crystal & space group & theory & remark & result \\
\hline
amorphous Ge50Al25Pt16Si9 oxide & - & ML-r2SCAN+rVV10 & a learned potential made the glass & formation energy E_f -2.14 eV/atom \\
Sc4ZrN5 (101) & I4/m & ML-r²SCAN & - & surface energy per unit area 2.43 J/m^2 \\